Learned estimates of DFT results for real and hypothetical materials (not first-principles results)

Calculations on orthorhombic Fr3RaSr2As2P (space group Amm2) with ML-r2SCAN+rVV10 yield a m_e* of 0.22 m_0.